Machine-learning estimates for real and hypothetical materials:

fcc Cu(100) with a rhombohedral SrZrN2(10-14) overlayer, coincidence cell 3 | ML-r2SCAN+rVV10 (remark: this method failed a lab check) | work of separation: 1.63 J m-2
LiRh6In5 (P2/m) | ML-DFT (r2SCAN) | predicted band gap: 0.00 eV
W (Im-3m), dilute Mg solute | ML-DFT (r2SCAN) | dissolution energy from the elemental solute: 1.34 eV
Cs2NaRuCl6 (Fm-3m) | ML-r2SCAN+rVV10 | me*: 7.3 m₀
bilayer TaMn2Te3 | ML-r2SCAN+rVV10 (remark: this method failed a lab check) | work of separation: 0.333 J m-2
K-doped Ni at 400 K | ML-DFT (r2SCAN) | grain boundary segregation free energy: -2.03 eV
BS (R-3m), Pd on S's site | ML-hybrid DFT (HSE06) (remark: further charges may be stable) | donor level (+/0) above Ev: 0.34 eV
zinc-blende ZnTe(110) with a cubic SrHg(111) overlayer | ML-r2SCAN+rVV10 with HSE06 band edges (remark: this method failed a lab check) | electron barrier height: 1.04 eV
non-crystalline Al–Hf–La–O (22.5 at.% Al, 9.5 at.% Hf, 6.1 at.% La and 61.9 at.% O) | ML-r2SCAN+rVV10 (remark: a learned potential made the glass) | elastic modulus (E): 129 GPa
YSb15Br48(111) surface (Cm) | ML-r2SCAN+rVV10 | surface energy γ: 0.17 J m-2
MgMo3S4(001) surface (P-1), from the bulk band edges | ML-hybrid DFT (HSE06) | E_vac − E_VBM: 5.43 eV
Li2ZnTiO4 (Pmn2_1) | ML-DFT (r2SCAN) | ε(0): 7.8